(3 0 1) Sr12Bi14O33 surface in I-4
functional: ML-DFT (r2SCAN)
γ_surf: 0.54 J m-2

AgHg2AlTe4 in Pmn21
functional: ML-r2SCAN+rVV10
directionally averaged lattice thermal conductivity κ_l at 300 K for a monoisotopic composition (Peierls–Boltzmann equation, r2SCAN): 0.47 W/mK